Neural-network predictions for possibly hypothetical materials:

Compound  Space group  Method  Ionic permittivity
AgLaO2  P6_3/mmc, #194  ML-r2SCAN  7
SnTiO4  P2_12_12, #18  ML-r2SCAN  41
FeMnSbO6  C2/c, #15  ML-r2SCAN+U and HSE06  12
Tl3Pb2Cl8  P-1  ML-r2SCAN+rVV10 and HSE06  14